glassy S₀.₆₅Ga₀.₂₄Ge₀.₁₁ by an ML model of a learned potential → mass density (ρ) 2.93 g/cm³
glassy silicon titanium oxynitride (Ti/(Si+Ti) = 0.15, N/(N+O) = 0.23) by an ML model of a learned potential → mass density (ρ) 2.58 g/cm³